# Machine-learning estimates for known or invented materials (not first-principles results)

Within ML-r²SCAN+rVV10 with HSE06 band edges, the V(110)–cubic perovskite-type KTaO$_{3}$(110) interface is found to have an electron barrier of -0.35 eV.
Within ML-HSE06 + SOC, GaAs0.0625Sb0.9375/In0.5Al0.5As0.625Sb0.375 on In0.125Al0.875As(001) (remark: this method failed a lab check) is found to have an electron barrier from the first layer into the second of -0.11 eV.
Within ML-r2SCAN meta-GGA, a-ZrO$_{2}$ with a largely disordered Ni$_{3}$Zr overlayer (remark: a learned potential made the glass; this method failed a lab check) is found to have an effective work function of 3.81 eV.
Within ML-r2SCAN meta-GGA, a neutral O-site vacancy (V$_{\mathrm{O}}$) in KSr$_{3}$Cr$_{2}$Nb$_{2}$O$_{12}$ (Pn$\bar{3}$, No. 201) (O-rich) is found to have a defect formation energy of 3.66 eV.
CsBe$_{2}$TiF$_{8}$ (P$\bar{1}$, No. 2) was studied in ML-r²SCAN+U, where its predicted band gap equals 2.28 eV.
Within ML-r2SCAN meta-GGA, amorphous Ge53Te22Si25 (remark: a learned potential made the glass) is found to have a static dielectric constant of 20.2.
Fm$\bar{3}$m Pd(100) on top of Pa$\bar{3}$ RuTe$_{2}$(110), lattice match 3 was studied in ML-r²SCAN+rVV10 with HSE06 band edges (remark: this method failed a lab check), where its electron barrier equals -0.25 eV.
Within ML-HSE06 + SOC, the In$_{0.6875}$Al$_{0.3125}$As/InAs heterojunction, coherently strained to (110)-oriented Ge (remark: this method failed a lab check) is found to have a hole barrier from the first layer into the second of -0.26 eV.